# Properties predicted by machine learning for real and hypothetical materials (not calculations)

cubic sodium(110)/cubic rubidium bromide (110) stack; ML-r2SCAN+rVV10 with HSE06 band edges (remark: this method failed a lab check); Schottky barrier to the valence band 4.63 eV
FrBiZrF6 (space group P-31c); ML-r2SCAN meta-GGA; mh (∥ ab) 7.6 m_0
CsKS (space group P4/nmm, no. 129); ML-r2SCAN and r2SCAN+rVV10; ε_ionic 4.7
(101) Ti₆In₂Ge surface (space group P4/mmm, no. 123); ML-r2SCAN meta-GGA; direction-averaged surface stress (tensile positive) 1.55 N/m
gallium niobate (space group P2/c, no. 13); ML-HSE06 hybrid DFT; crystal density 5.95 g/cm3
La3Al2Co3Pd2 (space group Immm); ML-r2SCAN meta-GGA; logarithmic volume derivative of the magnetic moment 1.26
Gd₂SiS₅ (space group Pbam, no. 55), at 300 K; ML-r2SCAN meta-GGA; lattice thermal conductivity of a polycrystal with 100 nm grains 1.79 W/m·K
Ca₃Al₂N₄ (space group Pnnm, no. 58); ML-r2SCAN meta-GGA; ΘD from the first moment of the phonon DOS 726 K